Estimated by a model fitted to DFT

Crystal & Theory & Remark & Result \\
\hline
Fdd2 Ag2O3(010) on C2/m MnPS3(001) & ML-estimated r²SCAN+rVV10 & - & interface separation energy 0.75 J/m² \\
P42/mnm MoO2(100) on Im-3m Li(100) & ML-estimated r²SCAN+rVV10 & - & interface separation energy 1.87 J/m² \\
TiRu (100) with an Au (100) overlayer & ML-estimated r²SCAN+rVV10 & - & interface separation energy 4.09 J/m² \\
Pt (110) with a ZrSi (010) overlayer & ML-estimated r²SCAN+rVV10 & - & interface separation energy 4.53 J/m² \\
Sc(0001) on ZnF2(100) (rutile structure) & ML-estimated r²SCAN+rVV10 & this method has passed no lab check, and failed one on pairs that react & work of interfacial separation per unit area 3.34 J/m² \\
cubic La2O3 (110) with a Fe3Si (110) overlayer & ML-estimated r²SCAN+rVV10 & this method failed a lab check: work of separation & interface separation energy 1.46 J/m² \\
CuSe2 (001) with a PtSe2 (0001) overlayer & ML-estimated r²SCAN+rVV10 & - & interface separation energy 0.35 J/m² \\
AlInN2 (100) [wurtzite (11-20)] with a RbLaS2 (10-14) overlayer & ML-estimated r²SCAN+rVV10 & - & interface separation energy 0.81 J/m² \\
GeSe (001) with an Al (110) overlayer & ML-estimated r²SCAN+rVV10 & this method failed a lab check: work of separation & interface separation energy 0.76 J/m² \\
CaAg (010) with a CuAl2 (101) overlayer & ML-estimated r²SCAN+rVV10 & - & interface separation energy 1.98 J/m² \\
ZrNi3 (0001) with a HoS (100) overlayer & ML-estimated r²SCAN+rVV10 & - & interface separation energy 2.13 J/m² \\
SrTiO3 (100) with an AlO2H (100) overlayer & ML-estimated r²SCAN+rVV10 & - & interface separation energy 0.81 J/m² \\
Rb2O (110) with a Ca (111) overlayer & ML-estimated r²SCAN+rVV10 & this method failed a lab check: work of separation & interface separation energy 0.77 J/m² \\
CuZn(110) on Ca-ended CaSnO3(010) (orthorhombic perovskite structure) & ML-estimated r²SCAN+rVV10 & this method failed a lab check: a work of adhesion's change between two substrates & work of interfacial separation per unit area 0.96 J/m² \\
Fe (100) with a monoclinic MoO2 (010) overlayer & ML-estimated r²SCAN+rVV10 & - & interface separation energy 2.23 J/m² \\
Ti2N (110) with a ZrAl3 (001) overlayer & ML-estimated r²SCAN+rVV10 & - & interface separation energy 3.36 J/m² \\
KLaTe2 (0001) with a Be (0001) overlayer & ML-estimated r²SCAN+rVV10 & this method failed a lab check: work of separation & interface separation energy 0.36 J/m² \\
Pm-3m SrMg(110) on R32 Ni3S2(01-12) & ML-estimated r²SCAN+rVV10 & - & interface separation energy 2.32 J/m² \\
Im-3m W(111) on Fd-3m HfMo2(100) & ML-estimated r²SCAN+rVV10 & - & interface separation energy 5.9 J/m² \\
CoSi (111) with a TbHg (111) overlayer & ML-estimated r²SCAN+rVV10 & - & interface separation energy 3.17 J/m² \\
BaS3 (001) with a Nb2C (100) overlayer & ML-estimated r²SCAN+rVV10 & this method failed a lab check: work of separation & interface separation energy 3.49 J/m² \\
SrF2 (111) with a BaAg5 (10-10) overlayer & ML-estimated r²SCAN+rVV10 & this method failed a lab check: work of separation & interface separation energy 0.46 J/m² \\
Ir (001)/molybdenum disilicide-type WSi2 (110) interface & ML-estimated r²SCAN+rVV10 & this method has passed no lab check, and failed one on pairs that react & work of interfacial separation per unit area 5.44 J/m² \\
IrO2 (110) with a LuIr2 (110) overlayer & ML-estimated r²SCAN+rVV10 & - & interface separation energy 3.45 J/m² \\
Pm (0001) with a Ti3Se4 (10-10) overlayer & ML-estimated r²SCAN+rVV10 & - & interface separation energy 1.94 J/m² \\
Fdd2 Y3Ge5(001) on C2/c SrAl4O7(100) & ML-estimated r²SCAN+rVV10 & this method failed a lab check: work of separation & interface separation energy 0.56 J/m² \\
ZnSnF6 (11-20) with a Cu (100) overlayer & ML-estimated r²SCAN+rVV10 & this method failed a lab check: work of separation & interface separation energy 0.86 J/m² \\
MoB2 (10-11) with a LaMg2 (110) overlayer & ML-estimated r²SCAN+rVV10 & - & interface separation energy 3.63 J/m² \\
P63/mmc Tb(10-11) on P-3m1 Hf2N2S(0001) & ML-estimated r²SCAN+rVV10 & this method failed a lab check: work of separation & interface separation energy 2.97 J/m² \\
P41212 TeO2(100) on P-3m1 SnSe2(0001) & ML-estimated r²SCAN+rVV10 & - & interface separation energy 0.21 J/m² \\
La(001) on Ti-ended Ti2SnC(0001) (211 MAX structure) & ML-estimated r²SCAN+rVV10 & this method has passed no lab check, and failed one on pairs that react & work of interfacial separation per unit area 2.51 J/m² \\
ScS (100) with a MgPd (111) overlayer & ML-estimated r²SCAN+rVV10 & - & interface separation energy 1.79 J/m² \\